Surrogate-model predictions

formula  functional  remark  ideal work of separation (W_sep) [J/m2]
P63/mmc Cr2AlC(0001) on Fm-3m HoN(100)  ML-estimated r2SCAN+rVV10  this method failed a lab check: work of separation  2.95
tantalum disilicide (10-10) deposited on silver(110)  ML-estimated r2SCAN+rVV10  -  2.21
NbRu(111) deposited on chrome carbide (001)  ML-estimated r2SCAN+rVV10  -  4.59
Fm-3m Co(100) on P-3m1 Ge2Sb2Te5(0001)  ML-estimated r2SCAN+rVV10  this method failed a lab check: work of separation  1.71
nickel monoaluminide (110) deposited on Zr5Al3C(0001)  ML-estimated r2SCAN+rVV10  -  3.22
nickel disilicide (110) deposited on lanthanum chromite (110)  ML-estimated r2SCAN+rVV10  this method failed a lab check: work of separation  0.89
V3B2(110) deposited on Ti3AlC(100)  ML-estimated r2SCAN+rVV10  -  4.93
cubic tantalum nitride (100) deposited on cobalt aluminide (100)  ML-estimated r2SCAN+rVV10  -  4.19